Machine-learning estimates for real and hypothetical materials:

| crystal | symmetry | method | remark | result |
|---|---|---|---|---|
| BaAu4Ga2Al | R-3m | ML-r²SCAN | - | shear modulus G 22.9 GPa |
| Al(111) on CaNb₂O₄(011) | - | ML-r²SCAN+rVV10 with HSE06 band edges | this method failed a lab check | n-type Schottky barrier 1.55 eV |